Neural-network predictions for known or invented materials (not calculations).

Calculations on Ba3TiP (P2_1/c, #14) with ML-r²SCAN+rVV10 yield a cohesive energy with SOC of 3.5 eV atom⁻¹.

With ML-r²SCAN, we obtain for SrEuAg2Te2F2 (P4mm, #99) a cohesive energy with SOC of 4.1 eV atom⁻¹.

With ML-r²SCAN, we obtain for Pd5Cu3 (R-3m) a cohesive energy with SOC of 4.2 eV atom⁻¹.

Calculations on BaZnIn (P6_3/mmc, #194) with ML-r²SCAN yield a cohesive energy with SOC of 2.3 eV atom⁻¹.

Calculations on AgLaCdTe3 (P2_1/m, #11) with ML-r²SCAN+rVV10 yield a cohesive energy with SOC of 3.5 eV atom⁻¹.

With ML-r²SCAN, we obtain for CaIn4Ga4Sn10 (Pmm2, #25) a cohesive energy with SOC of 2.7 eV atom⁻¹.

With ML-r²SCAN+rVV10, we obtain for Na3TaTe4 (I-43m) a cohesive energy with SOC of 3.3 eV atom⁻¹.

With ML-r²SCAN, we obtain for ZnHo2O4 (I4_1/a, #88) a cohesive energy with SOC of 6.2 eV atom⁻¹.

With ML-r²SCAN, we obtain for Ag4N4(C2O4)3F6 (P-1) a cohesive energy with SOC of 4.3 eV atom⁻¹.

With ML-r²SCAN+rVV10, we obtain for Ir4AsSe4 (C2/m, #12) a cohesive energy with SOC of 4.7 eV atom⁻¹.

With ML-r²SCAN, we obtain for Ni2ZrCu4 (I4/mmm, #139) a cohesive energy with SOC of 4.5 eV atom⁻¹.

With ML-r²SCAN, we obtain for In5Bi (R32, #155) a cohesive energy with SOC of 2.1 eV atom⁻¹.

Calculations on Nb4Au2CN (P-3m1, #164) with ML-r²SCAN yield a cohesive energy with SOC of 6.2 eV atom⁻¹.

With ML-r²SCAN, we obtain for CaPt2CuAg (I-4m2, #119) a cohesive energy with SOC of 4.2 eV atom⁻¹.

With ML-r²SCAN, we obtain for Sr3Pt3F8 (P4/mmm, #123) a cohesive energy with SOC of 4.8 eV atom⁻¹.

With ML-r²SCAN, we obtain for SrIn4Sn3 (P4/mmm, #123) a cohesive energy with SOC of 2.6 eV atom⁻¹.

With ML-r²SCAN+rVV10, we obtain for Cu2HgNiSe4 (Pmn21) a cohesive energy with SOC of 3.2 eV atom⁻¹.

Calculations on TaW4Mo3 (Immm) with ML-r²SCAN yield a cohesive energy with SOC of 6.9 eV atom⁻¹.

Calculations on Al2GeTeO7 (P-3m1, #164) with ML-r²SCAN yield a cohesive energy with SOC of 5.1 eV atom⁻¹.

With ML-r²SCAN, we obtain for ordered Ba1.5Sr0.5Mg (P4/mmm, #123) a cohesive energy with SOC of 1.9 eV atom⁻¹.

With ML-r²SCAN+rVV10, we obtain for ordered LuScSbAs0.5P0.5 (Pm, #6) a cohesive energy with SOC of 5.0 eV atom⁻¹.

Calculations on MgInLa4 (I4/mcm, #140) with ML-r²SCAN yield a cohesive energy with SOC of 3.5 eV atom⁻¹.

Calculations on SrMnN (P4_2/mmc, #131) with ML-r²SCAN yield a cohesive energy with SOC of 4.0 eV atom⁻¹.

Calculations on HfRh3Mg2 (P4/mmm) with ML-r²SCAN yield a cohesive energy with SOC of 5.1 eV atom⁻¹.

With ML-r²SCAN, we obtain for Y5CaZn4 (P4/mmm) a cohesive energy with SOC of 3.1 eV atom⁻¹.

Calculations on TaRhCr3 (C2/c, #15) with ML-r²SCAN yield a cohesive energy with SOC of 4.7 eV atom⁻¹.

Calculations on AgNi6Sb2 (C2/m) with ML-r²SCAN yield a cohesive energy with SOC of 3.9 eV atom⁻¹.

With ML-r²SCAN, we obtain for Cs2K4Rb3Ir3O12 (P-1, #2) a cohesive energy with SOC of 3.8 eV atom⁻¹.

Calculations on Hf3Rh (P4/mmm) with ML-r²SCAN yield a cohesive energy with SOC of 6.3 eV atom⁻¹.

Calculations on Ba3Ga2Sb4 (Pnma, #62) with ML-r²SCAN+rVV10 yield a cohesive energy with SOC of 3.5 eV atom⁻¹.

Calculations on Sr3La3Ga3Pt4 (Pbcn, #60) with ML-r²SCAN yield a cohesive energy with SOC of 4.5 eV atom⁻¹.

With ML-r²SCAN, we obtain for LiYMgO4 (Imma, #74) a cohesive energy with SOC of 5.3 eV atom⁻¹.